Estimates from a network trained on simulations for possibly hypothetical materials (not calculations):

Task: estimate the ML-r²SCAN+rVV10 with HSE06 band edges result for Sm vacancy in CsSmGeS4 [P212121] (in the growth that favours it most) (remark: further charges may be stable).
Answer: defect formation energy E^f for a mid-gap Fermi level 1.86 eV

Task: estimate the ML-r2SCAN meta-GGA result for Os<sub>3</sub>Ti on an a-Al<sub>2</sub>O<sub>3</sub> substrate (remark: a learned potential made the glass).
Answer: unrelaxed work of adhesion 2.54 J m-2

Task: estimate the ML-r²SCAN+rVV10 result for trigonal CsI<sub>10</sub>Li<sub>5</sub>Pu [P-31c].
Answer: formation energy -1.33 eV per atom

Q: What does ML-r²SCAN+rVV10 give for monolayer MoSi2N4 on V(110)?
A: The rigid work of separation is 1.10 J m-2.